Calculated results with some random noise added

Crystal & Symmetry & System & Theory & Remark & Result \\
\hline
monoclinic HfO$_{2}$ & - & Sc–W complex ($\mathrm{Sc_{Hf}}$–$\mathrm{W_{Hf}}$) & approximate DFT-HSE06 & - & binding energy (energy cost of separating the pair) for $\mathrm{Sc_{Hf}}^{-}$ + $\mathrm{W_{Hf}}^{-}$ → ($\mathrm{Sc_{Hf}}$–$\mathrm{W_{Hf}}$)$^{2-}$ -0.41 eV \\
wurtzite AlN & - & Li–S complex ($\mathrm{Li_{Al}}$–$\mathrm{S_{N}}$) & approximate DFT-HSE06 & - & binding energy (energy cost of separating the pair) for $\mathrm{Li_{Al}}^{-}$ + $\mathrm{S_{N}}^{+}$ → ($\mathrm{Li_{Al}}$–$\mathrm{S_{N}}$)$^{0}$ 1.41 eV \\
m-O$_{2}$Zr & - & vacancy–H complex ($\mathrm{V_{O}}$–$\mathrm{H_{i}}$) & approximate DFT-HSE06 & - & binding energy (energy cost of separating the pair) for $\mathrm{V_{O}}^{-}$ + $\mathrm{H_{i}}^{-}$ → ($\mathrm{V_{O}}$–$\mathrm{H_{i}}$)$^{2-}$ 0.85 eV \\
α-Al$_{2}$O$_{3}$ & R$\bar{3}$c, #167 & Ti–Zr complex ($\mathrm{Ti_{Al}}$–$\mathrm{Zr_{Al}}$) & approximate DFT-HSE06 & - & binding energy (energy cost of separating the pair) for p-type limit, E$_{F}$ = E$_{v}$ -0.34 eV \\
4H-CSi & - & O–F complex ($\mathrm{O_{C}}$–$\mathrm{F_{i}}$) & approximate DFT-HSE06 & - & binding energy (energy cost of separating the pair) for $\mathrm{O_{C}}^{2+}$ + $\mathrm{F_{i}}^{-}$ → ($\mathrm{O_{C}}$–$\mathrm{F_{i}}$)$^{+}$ 3.05 eV \\
β-Ga$_{2}$O$_{3}$ & C2/m, #12 & Be–S complex ($\mathrm{Be_{Ga}}$–$\mathrm{S_{O}}$) & approximate DFT-HSE06 & - & binding energy (energy cost of separating the pair) for $\mathrm{Be_{Ga}}^{-}$ + $\mathrm{S_{O}}^{2+}$ → ($\mathrm{Be_{Ga}}$–$\mathrm{S_{O}}$)$^{+}$ 1.24 eV \\
alpha-quartz O$_{2}$Si & - & C–Ga complex ($\mathrm{C_{O}}$–$\mathrm{Ga_{Si}}$) & approximate DFT-HSE06 & C_O–Ga_Si(-3) may not be converged; C_O–Ga_Si can rearrange into a lower defect & binding energy (energy cost of separating the pair) for $\mathrm{C_{O}}^{2-}$ + $\mathrm{Ga_{Si}}^{-}$ → ($\mathrm{C_{O}}$–$\mathrm{Ga_{Si}}$)$^{3-}$ -1.05 eV \\
c-Si & - & As–C complex ($\mathrm{As_{Si}}$–$\mathrm{C_{Si}}$) & approximate DFT-HSE06 & - & binding energy (energy cost of separating the pair) for neutral pair from neutral constituents 0.23 eV \\
wurtzite GaN & P63mc & Al on Ga's site next to interstitial H & approximate DFT-HSE06 & - & binding energy (energy cost of separating the pair) for E$_{F}$ = E$_{v}$ + E$_{g}$/2 0.19 eV \\
diamond-cubic Ge & Fd$\bar{3}$m, #227 & B–Li complex ($\mathrm{B_{Ge}}$–$\mathrm{Li_{i}}$) & approximate DFT-HSE06 & - & binding energy (energy cost of separating the pair) for n-type limit, E$_{F}$ = E$_{c}$ 0.19 eV \\
zinc-blende SiGe & F-43m & P on Si's site next to a vacancy of Si, an ordered alloy & approximate DFT-HSE06 & P_Si–v_Si can rearrange into a lower defect; P_Si(+1) can rearrange into a lower defect & binding energy (energy cost of separating the pair) for neutral pair from neutral constituents 1.01 eV \\
zinc-blende SeZn & F$\bar{4}$3m, #216 & N–vacancy complex ($\mathrm{N_{Se}}$–$\mathrm{V_{Se}}$) & approximate DFT-HSE06 & - & binding energy (energy cost of separating the pair) for neutral pair from neutral constituents 1.58 eV \\